According to ML-r2SCAN, amorphous Si29Te52Se19 (remark: a learned potential made the glass) has a static dielectric constant of 10.
At the ML-r2SCAN level, AgNiSbS<sub>3</sub> [P2<sub>1</sub>2<sub>1</sub>2<sub>1</sub>, #19] shows an average electron effective mass of 1.2 m₀.
At the ML-DD-RSH-CAM level, chlorine replacing selenium in Sb<sub>2</sub>Te<sub>2</sub>Se [R-3m, #166] (remark: further charges may be stable) shows a (+/0) level relative to the valence band maximum of 0.3 eV.
At the ML-r2SCAN level, the (010) facet of SrIr<sub>2</sub>Pd [Pmmn, #59] shows a work function φ of 2.9 eV.
At the ML-r2SCAN+rVV10 with HSE06 band edges level, Te on Cd's site in MgCdTe2 [P-4m2] (remark: further charges may be stable) shows a (+/0) level relative to the valence band maximum of 0.6 eV.
According to ML-r2SCAN+rVV10, cubic lanthanum aluminate (110) with a terbium monotelluride (100) overlayer (remark: this method failed a lab check) has an interfacial work of separation of 1.0 J/m².
At the ML-r2SCAN level, CoSi<sub>2</sub>Pt<sub>4</sub>N [C2, #5] shows an ω<sub>p</sub> of 2.6 eV.
According to ML-RPBE, the (011) facet of Sc<sub>2</sub>OsC<sub>2</sub> [Pnma, #62] has a ΔE_O (RPBE) of -2.1 eV.